Task: estimate the ML-r2SCAN+rVV10 result for C₁₅H₁₂IClN₂O₃ in Cc.
Answer: m_h* 9.3 m0

Q: What does ML-DFT (r2SCAN) give for Al₄ZnAs₄Te in Cmc2₁?
A: The m_h* is 0.64 m0.

Task: estimate the ML-DFT (r2SCAN) result for CrAg₂CO₂F₆ in P1̄.
Answer: m_h* 8.0 m0

Q: What does ML-DFT (r2SCAN) give for Ta₃DyO₉ in P2₁?
A: The m_h* is 4.2 m0.

Task: estimate the ML-r2SCAN+rVV10 result for InLi₂RbCl₆ in R3̄.
Answer: m_h* 5.6 m0

Q: What does ML-DFT (r2SCAN) give for Ba₂SiTe₄ in Pnma?
A: The m_h* is 0.62 m0.

Q: What does ML-r2SCAN+rVV10 give for C₂₂H₂₀N₄O₆ in P1̄?
A: The m_h* is 8.1 m0.

Task: estimate the ML-DFT (r2SCAN) result for NaSrH15Rh4 in F-43m.
Answer: m_h* 3.9 m0